formula  theory  remark  EWF [eV]
largely disordered ZnPt deposited on a-HfO₂  ML-r2SCAN  a learned potential made the glass; this method failed a lab check  4.48
ZrCr deposited on a-SiO₂  ML-r2SCAN  a learned potential made the glass; this method failed a lab check  3.58
Ti₃Au deposited on a-Al₂O₃  ML-r2SCAN  a learned potential made the glass; this method failed a lab check  3.84
Ca₃Ta deposited on a-Al₂O₃, interfacial oxygen 7 nm⁻²  ML-r2SCAN  a learned potential made the glass; this method failed a lab check  3.15